These calculated values have been blurred a little, so none is exact

compound & space group & case & theory & remark & result \\
\hline
o-hafnium dioxide & #29 & strontium-magnesium pair (SrHf–MgHf) & approximate HSE & the host may rearrange around Mg_Hf–Sr_Hf(0); the host may rearrange around Mg_Hf–Sr_Hf(-2) & transition level above valence band (0/-2) 1.45 eV \\
4H-carborundum & - & magnesium-chlorine pair (MgSi–ClC) & approximate HSE & - & transition level above valence band (+1/0) 2.53 eV \\
aluminium nitride & - & vacancy-zinc pair (VN–ZnAl) & approximate HSE & at or just beyond a band edge in HSE06 & transition level above valence band (-2/-3) 6.62 eV \\